Estimates for ideal, clean interfaces

ML-r2SCAN+rVV10 gives Ta$_{2}$B(211) on top of LiPd(0001) a W$_{sep}$ of 4.01 J m⁻².
ML-r2SCAN+rVV10 gives I-42d AgGaTe2(110) on F-43m GaSb(110) a W$_{sep}$ of 1.04 J m⁻².
ML-r2SCAN+rVV10 predicts that Mo(110) deposited on Bi$_{2}$O$_{3}$(010) (bismite type) (remark: this method failed a lab check: a work of adhesion's change between two substrates) has a W$_{sep}$ of 1.52 J m⁻².
ML-r2SCAN+rVV10 gives Pd(111) deposited on Mo$_{2}$N(100) (anti-anatase type) (remark: this method has passed no lab check, and failed one on pairs that react) a W$_{sep}$ of 3.71 J m⁻².
ML-r2SCAN+rVV10 predicts that YSe(100) on top of ScRh$_{3}$(110) has a W$_{sep}$ of 2.61 J m⁻².
ML-r2SCAN+rVV10 predicts that Cmcm YGe(001) on Fm-3m HoS(100) has a W$_{sep}$ of 1.18 J m⁻².
ML-r2SCAN+rVV10 predicts that MnIr(101) on top of TiIr$_{3}$(111) has a W$_{sep}$ of 5.49 J m⁻².
ML-r2SCAN+rVV10 gives Pt(100) on top of KTaO$_{3}$(100) (remark: this method failed a lab check: work of separation) a W$_{sep}$ of 0.65 J m⁻².